Estimates, from a fitted model

For each compound: ML-estimated lattice parameter a [Å]; ML-estimated bulk modulus [GPa]
Ag$_{0.2}$Co$_{0.8}$S$_{1.33}$ (Fd-3m) is 9.36, 105
Sn$_{3}$NaO$_{4}$ (Pm-3n) is 6.92, 35.5
Zr$_{0.7}$Nb$_{0.3}$Fe$_{2}$ (P6$_{3}$/mmc) is 5.721, 166
SiH$_{2}$ (Fm-3m) is 5.804, 8.6
B4 Er1 O12 Rh3 (R32, No. 155) is 8.30, 183
Dion–Jacobson Ta$_{3}$Ba$_{2}$CsO$_{10}$ is 4.061, 91
EuCo1.92As1.94Sb0.06 (I4/mmm) is 3.954, 48.8
FeAl$_{4}$Ho$_{2}$Si$_{2}$ (I4/mmm) is 4.225, 98